# Machine-learning estimates for possibly hypothetical materials (not first-principles results)

ML-r²SCAN run on cubic LaCuSb (F-43m, cubic) finished: bulk modulus (K) = 74 GPa
ML-r²SCAN run on CrIn2FeMo4 (Amm2) finished: bulk modulus (K) = 160 GPa
ML-r²SCAN run on orthorhombic Th9Co2NiB21Mo3 (Cmcm, orthorhombic) finished: bulk modulus (K) = 190 GPa
ML-r²SCAN+rVV10 run on TlReO4 (Pbcn) finished: bulk modulus (K) = 21 GPa
ML-r²SCAN run on rhombohedral Mg3LaIr8 (R3m, rhombohedral) finished: bulk modulus (K) = 205 GPa
ML-r²SCAN+rVV10 run on PtBi3 (Pnma) finished: bulk modulus (K) = 50 GPa
ML-r²SCAN run on orthorhombic Eu2Cr3O12 (Fddd, orthorhombic) finished: bulk modulus (K) = 62 GPa
ML-r²SCAN run on Nd5Pt2Bi (I4/mcm) finished: bulk modulus (K) = 61 GPa
ML-r²SCAN run on tetragonal La5Pd2In (I4/mcm, tetragonal) finished: bulk modulus (K) = 45 GPa
ML-r²SCAN run on tetragonal Nb5Rh4Cu (P4/mmm, tetragonal) finished: bulk modulus (K) = 223 GPa
ML-r²SCAN run on Pt2Ti11 (I-43m) finished: bulk modulus (K) = 142 GPa
ML-r²SCAN run on monoclinic Cu3SnGe2 (C2/m, monoclinic) finished: bulk modulus (K) = 89 GPa
ML-r²SCAN run on monoclinic AlCo8Cu4Ge3 (C2, monoclinic) finished: bulk modulus (K) = 176 GPa
ML-r²SCAN run on cubic Sc7Zn (Fm-3m, cubic) finished: bulk modulus (K) = 56 GPa
ML-r²SCAN run on orthorhombic EuPdCa2 (Cmcm, orthorhombic) finished: bulk modulus (K) = 29 GPa
ML-r²SCAN+rVV10 run on Y4Mg3Bi8 (I-42m) finished: bulk modulus (K) = 52 GPa
ML-r²SCAN run on trigonal Y7Zn17Cu4Au7 (P-3m1, trigonal) finished: bulk modulus (K) = 99 GPa
ML-r²SCAN run on orthorhombic ZrNb2In (Cmcm, orthorhombic) finished: bulk modulus (K) = 127 GPa
ML-r²SCAN run on orthorhombic LaY5Ag6 (Cmmm, orthorhombic) finished: bulk modulus (K) = 69 GPa
ML-r²SCAN run on hexagonal Cu6AgP (P-6m2, hexagonal) finished: bulk modulus (K) = 144 GPa
ML-r²SCAN+rVV10 run on orthorhombic Eu9In8Bi6Sb12 (Pnnm, orthorhombic) finished: bulk modulus (K) = 42 GPa
ML-r²SCAN+rVV10 run on PBr7 (Pnma) finished: bulk modulus (K) = 9 GPa
ML-r²SCAN run on tetragonal Nb2FePdSn2 (I-42d, tetragonal) finished: bulk modulus (K) = 159 GPa
ML-r²SCAN run on triclinic Sr3In4Ge4 (P-1, triclinic) finished: bulk modulus (K) = 42 GPa